| compound | symmetry | system | theory | remark | result |
|---|---|---|---|---|---|
| Ag2V4O11 | C2/m | Mo on V's site | ML-DD-RSH-CAM | further charges may be stable | E(+1/0) - E_VBM 1.89 eV |
| La(001) on Mo5Si3(101) (W5Si3 structure) | - | - | ML-r2SCAN+rVV10 | this method failed a lab check | interfacial cleavage energy 3.08 J/m2 |
| ordered Ga0.5Al1.5O3 | No. 2 | point defect Te_O | ML-r2SCAN with HSE06 band edges | further charges may be stable | E(0/-1) - E_VBM 5.43 eV |
| NbO5As | No. 85 | point defect S_As | ML-HSE06 | further charges may be stable | E(+1/0) - E_VBM 3.98 eV |
| TaZnO3F | No. 2 | one oxygen and one tantalum atom with their lattice sites swapped, charge: 0 | ML-r²SCAN | - | antisite pair formation energy (nearby sites) 9.73 eV |
| Fe5P2B | P42/nmc | - | ML-r²SCAN | - | unscreened plasma frequency 2.20 eV |
| Pd2Cd3 | C2/m | - | ML-PBEsol | - | room-temperature resistivity 6.1 micro-ohm cm |
| Ba3V2O8(01-12) on hexagonal MoTe2(0001) | - | - | ML-r2SCAN+rVV10 | this method failed a lab check | work of separation (WoS) 0.34 J/m2 |
| Be2InSi2N5 | Pc | - | ML-r²SCAN | - | high-frequency dielectric constant ε_∞ 4.69 |
| CeNi16Si7O32 | P-43m | - | ML-r2SCAN+U+rVV10 | - | electron effective mass 18.3 m_0 |
| Au(001)/rock salt-type CaO(001) | - | - | ML-r2SCAN+rVV10 | this method failed a lab check | interfacial cleavage energy 0.87 J/m2 |
| Si0.34375Ge0.65625/Si0.15625Ge0.84375 on Si0.25Ge0.75(001) | - | - | ML-HSE06 + SOC | this method failed a lab check | valence band offset of Si0.34375Ge0.65625 with respect to Si0.15625Ge0.84375 -0.16 eV |